ML-r2SCAN+rVV10 gives the (0 0 1) facet of ordered MnS0.5Se0.5 (space group I-42d) (from the bulk band edges) an ionization energy of 6.9 eV.